| compound | symmetry | system | theory | remark | (0/-1) acceptor level above the valence band [eV] |
|---|---|---|---|---|---|
| Mg2ZnS3 | Cmc2_1 | point defect Li_{Mg} | ML-r²SCAN with HSE06 band edges | further charges may be stable | 1.04 |
| CuBSe2 | Pna21 | N on Se's site | ML-r²SCAN with HSE06 band edges | further charges may be stable | 0.06 |
| Zn8Se6SO | P-1 | Sb on Se's site | ML-r²SCAN+rVV10 with HSE06 band edges | further charges may be stable | 0.86 |
| Rb2AgNbS4 | Fddd | V on S's site | ML-hybrid DFT (HSE06) | further charges may be stable | 2.26 |
| BaTa2O6 | Pbam | W on Ta's site | ML-r²SCAN with HSE06 band edges | further charges may be stable | 3.95 |
| BaGeTeO6 | P-6c2 | N on Te's site | ML-r²SCAN with HSE06 band edges | further charges may be stable | 2.46 |
| Ba3Sr3P4Se16 | C2 | S on Se's site | ML-hybrid DFT (HSE06) | further charges may be stable | 2.27 |
| Ag2SnTeS2 | Imm2 | Al on Sn's site | ML-hybrid DFT (HSE06) | further charges may be stable | 0.06 |
| C10H8Br2N2Pb | C2/c | interstitial N | ML-hybrid DFT (HSE06) | further charges may be stable | 1.69 |
| TiTaBO6 | P-42_1m | point defect Al_{Ti} | ML-r²SCAN with HSE06 band edges | further charges may be stable | 0.67 |
| ordered Mg0.75Cd0.25O | Cmmm | point defect C_{O} | ML-r²SCAN with HSE06 band edges | further charges may be stable | 2.61 |
| Al2GaCu3Sb6S15 | C2/c | point defect V_{S} | ML-hybrid DFT (HSE06) | further charges may be stable | 1.43 |
| Sc2(CN2)3 | R-3c | V on Sc's site | ML-r²SCAN with HSE06 band edges | further charges may be stable | 3.39 |
| B1 AlN | - | point defect O_{N} | ML-hybrid DFT (HSE06) | further charges may be stable | 5.76 |
| Cu2Ga2SeS3 | C2 | point defect V_{Se} | ML-r²SCAN with HSE06 band edges | further charges may be stable | 1.49 |
| ordered GeTe0.5Se0.5 | R3m | point defect N_{Te} | ML-hybrid DFT (HSE06) | further charges may be stable | 0.01 |
| SrSe3O10 | P2_1/c | point defect V_{Sr} | ML-hybrid DFT (HSE06) | further charges may be stable | 1.22 |
| C14H9F5N2O2 | P21 | N vacancy | ML-r²SCAN+rVV10 with HSE06 band edges | further charges may be stable | 3.56 |
| AgGaO2 | R-3m | point defect O_{i} | ML-r²SCAN with HSE06 band edges | further charges may be stable | 1.78 |
| BaIn2O4 | P2_1/m | point defect K_{Ba} | ML-DD-RSH-CAM | further charges may be stable | 1.61 |
| Cu2HfTe3 | C2/m | vanadium substituting for Hf | ML-r²SCAN with HSE06 band edges | further charges may be stable | 0.20 |
| Pb4TeCl6 | Imm2 | point defect O_{Cl} | ML-r²SCAN+rVV10 with HSE06 band edges | further charges may be stable | 0.35 |
| Sr3LaAsSe3 | I-43m | La vacancy | ML-r²SCAN+rVV10 with HSE06 band edges | further charges may be stable | 0.58 |
| CdIn2GeP4 | Pmn21 | P vacancy | ML-DD-RSH-CAM | further charges may be stable | 1.01 |
| LiAl3As2Se2 | P-4m2 | point defect C_{As} | ML-DD-RSH-CAM | further charges may be stable | 0.27 |
| ZnO | F-43m | point defect Li_{Zn} | ML-r²SCAN with HSE06 band edges | further charges may be stable | 0.27 |
| ZnBeSe2 | Pmn21 | Rh on Zn's site | ML-r²SCAN+rVV10 with HSE06 band edges | further charges may be stable | 1.74 |
| CaMg(AsO4)F | C2/c | point defect C_{As} | ML-DD-RSH-CAM | further charges may be stable | 3.84 |
| La2O2(SO4) | C2/c | point defect C_{O} | ML-r²SCAN with HSE06 band edges | further charges may be stable | 3.57 |
| Ca3SiO | Pnma | point defect N_{O} | ML-r²SCAN+rVV10 with HSE06 band edges | further charges may be stable | 0.00 |
| GeO2 | P21/c | Sc on Ge's site | ML-DFT (r2SCAN) | further charges may be stable | 0.88 |
| LiMgRhH6 | P-43m | point defect V_{Rh} | ML-r²SCAN+rVV10 with HSE06 band edges | further charges may be stable | 3.29 |